Estimates for ideal, clean interfaces

SrNbO3 (010) [Pnma] covered by Cu3Sn (001) [Pmmn] was studied in ML-r2SCAN+rVV10, where its work of separation equals 1.33 J/m². Within ML-r2SCAN+rVV10, BiOF (001) [P4/nmm] covered by Ba2Nb5O9 (001) [P4/mmm] (remark: this method failed a lab check: work of separation) is found to have a work of separation of 1.02 J/m². Within ML-r2SCAN+rVV10, Ti3O (0001) [P-31c] covered by Bi (0001) [R-3m] is found to have a work of separation of 1.55 J/m². Within ML-r2SCAN+rVV10, Ta2GaC (0001) [P63/mmc] covered by NiSi (011) [Pnma] is found to have a work of separation of 4.82 J/m². Cmcm YSi(010) on Pmmn Cu3Al(100) was studied in ML-r2SCAN+rVV10, where its work of separation equals 2.21 J/m². α-cristobalite-type SiO2 (001) with an Ag (001) overlayer was studied in ML-r2SCAN+rVV10 (remark: this method failed a lab check: a work of adhesion's change between two substrates), where its work of separation equals 1.14 J/m². La2Sn2O7 (100) [Fd-3m] covered by NaH (100) [Fm-3m] was studied in ML-r2SCAN+rVV10, where its work of separation equals 1.36 J/m². Cs2SnCl6 (111) [Fm-3m] covered by Nb3Au (111) [Pm-3n] was studied in ML-r2SCAN+rVV10 (remark: this method failed a lab check: work of separation), where its work of separation equals 1.76 J/m². TiO2 (100) [P42/mnm] covered by Ge (100) [Fd-3m] was studied in ML-r2SCAN+rVV10, where its work of separation equals 0.81 J/m². Within ML-r2SCAN+rVV10, KMnF3 (100) [Pm-3m] covered by AlSb (110) [F-43m] is found to have a work of separation of 0.92 J/m². Within ML-r2SCAN+rVV10, RbCaF3 (100) [Pm-3m] covered by Sr (0001) [P63/mmc] (remark: this method failed a lab check: work of separation) is found to have a work of separation of 0.34 J/m². Within ML-r2SCAN+rVV10, ZrSi2 (021) [Cmcm] covered by ZrGe (010) [Pnma] is found to have a work of separation of 2.49 J/m². PtTe2 (0001) [P-3m1] covered by Mo (110) [Im-3m] was studied in ML-r2SCAN+rVV10, where its work of separation equals 2.2 J/m². Within ML-r2SCAN+rVV10, RuB2 (100) [Pmmn] covered by MnPt (101) [P4/mmm] is found to have a work of separation of 3.62 J/m². Pm-3m LaPd3(111) on P63/mmc Os(0001) was studied in ML-r2SCAN+rVV10, where its work of separation equals 3.48 J/m². W2B (211) [I4/mcm] covered by V3S (101) [I-42m] was studied in ML-r2SCAN+rVV10, where its work of separation equals 4.57 J/m². Within ML-r2SCAN+rVV10, Al2SiO5 (101) with a NiAl (110) overlayer (remark: this method failed a lab check: a work of adhesion's change between two substrates) is found to have a work of separation of 0.86 J/m². RuS2 (100) [Pa-3] covered by VN (100) [Fm-3m] was studied in ML-r2SCAN+rVV10 (remark: this method failed a lab check: work of separation), where its work of separation equals 1.34 J/m². Within ML-r2SCAN+rVV10, KZnF3 (100) [Pm-3m] covered by SrTiO3 (100) [Pm-3m] is found to have a work of separation of 2.11 J/m². CuInSe2 (101) [I-42d] covered by Cu3Sn (100) [Pmmn] was studied in ML-r2SCAN+rVV10 (remark: this method failed a lab check: work of separation), where its work of separation equals 0.95 J/m². Within ML-r2SCAN+rVV10, SrHCl (001) [P4/nmm] covered by KMgF3 (100) [Pm-3m] is found to have a work of separation of 0.54 J/m². Within ML-r2SCAN+rVV10, CdSe (110) [F-43m] covered by TaRu (101) [P4/mmm] (remark: this method failed a lab check: work of separation) is found to have a work of separation of 1.94 J/m². LiGa (100) [Fd-3m] covered by TaN (11-20) [P-62m] was studied in ML-r2SCAN+rVV10, where its work of separation equals 1.85 J/m². Within ML-r2SCAN+rVV10, Pmmn Ag3Sn(021) on P63/mmc Hf(10-11) is found to have a work of separation of 2.96 J/m². CaWO4 (001) with a Li (110) overlayer was studied in ML-r2SCAN+rVV10 (remark: this method failed a lab check: a work of adhesion's change between two substrates), where its work of separation equals 1.01 J/m². Within ML-r2SCAN+rVV10, P6/mmm SrPd5(11-21) on P63/mmc Mg(10-10) is found to have a work of separation of 2.92 J/m². Ba2SnO4 (001) [I4/mmm] covered by KYS2 (0001) [R-3m] was studied in ML-r2SCAN+rVV10, where its work of separation equals 0.4 J/m². Within ML-r2SCAN+rVV10, WSi2 (001) [I4/mmm] covered by Cu3Al (001) [Pmmn] is found to have a work of separation of 2.99 J/m². Dy2O2Te (103) [I4/mmm] covered by InGaP2 (100) [P-4m2] [zincblende (110)] was studied in ML-r2SCAN+rVV10, where its work of separation equals 0.76 J/m². Sn (101) [I41/amd] covered by TaB (001) [Cmcm] was studied in ML-r2SCAN+rVV10, where its work of separation equals 2.74 J/m². AlTi4N3 (0001) [P63/mmc] covered by MoB2 (10-14) [R-3m] was studied in ML-r2SCAN+rVV10, where its work of separation equals 5.08 J/m². Within ML-r2SCAN+rVV10, WO3 (001) [P4/nmm] covered by SrHg (100) [Pm-3m] (remark: this method failed a lab check: work of separation) is found to have a work of separation of 2.72 J/m².